In place of calculations or measurements, all entries below give a machine-learned model's estimate of what the named method would yield. Some random noise has been added.

Surrogate r2SCAN relaxed film-substrate work of separation for barium fluoride (111) coated with nickel (111), with 1.4e15 oxygen atoms per square centimetre at the boundary (remark: not checked against measurements): about 0.5 J m-2.
The surrogate HSE06 prediction for the E_bind (neutral pair from neutral constituents, positive if bound) of the (V_O + As_O) complex in tetragonal TiSrO₃ is 3.1 eV.
For the pairing energy for neutral defects (positive if bound) for the platinum interstitial neighboring the silver interstitial in zircon (ZrSiO4), the surrogate HSE06 value is about 1.0 eV.
If surrogate HSE06 is used for the vacancy-boron pair (V_W–B_i) in 2H-WS2, the resulting association energy (positive = bound) for neutral pair from neutral constituents is about 4.06 eV.
